{"compound": "tetragonal Sc4Co3Cu(112) slab", "space_group": "P4/mmm", "method": "ML-r2SCAN+rVV10", "E_vac − EF [eV]": 3.78}
{"compound": "hexagonal Hf3Mo2Si3(0001) slab", "space_group": "P6_3/mcm", "method": "ML-r2SCAN", "E_vac − EF [eV]": 3.74}
{"compound": "rhombohedral Sc3WAg4(11-20) slab", "space_group": "R-3m", "method": "ML-r2SCAN", "E_vac − EF [eV]": 3.94}
{"compound": "rhombohedral SbZr6N4(01-18) slab", "space_group": "R-3m", "method": "ML-r2SCAN", "E_vac − EF [eV]": 3.10}